Surrogate-model predictions

Q: What does estimated r2SCAN+rVV10 give for hexagonal cobalt(0001)/cubic lanthanum tristannide (110)?
A: The separation work is 2.3 J/m².

Q: What does estimated r2SCAN+rVV10 give for orthorhombic silicon disulfide (110)/silicon carbide (110) [F-43m]?
A: The separation work is 0.49 J/m².

Q: What does estimated r2SCAN+rVV10 give for orthorhombic germanium selenide (001)/orthorhombic lanthanum gallate (100)?
A: The separation work is 0.44 J/m².

Q: What does estimated r2SCAN+rVV10 give for Fm-3m Pb(100) on Fm-3m HfO2(110) (remark: this method failed a lab check: work of separation)?
A: The separation work is 0.64 J/m².

Task: estimate the estimated r2SCAN+rVV10 result for orthorhombic YGe(001)/tetragonal Ag2BaGeS4(100) (remark: this method failed a lab check: work of separation).
Answer: separation work 1.1 J/m²

Task: estimate the estimated r2SCAN+rVV10 result for cubic dirhodium phosphide (110)/monoclinic copper germanium selenide (010) (remark: this method failed a lab check: work of separation).
Answer: separation work 1.91 J/m²

Q: What does estimated r2SCAN+rVV10 give for tetragonal Ba2ZrO4(001)/orthorhombic calcium bromide (100)?
A: The separation work is 0.24 J/m².

Q: What does estimated r2SCAN+rVV10 give for R-3m Ti8C5(01-12) on P63cm YInO3(10-10) (remark: this method failed a lab check: work of separation)?
A: The separation work is 2.73 J/m².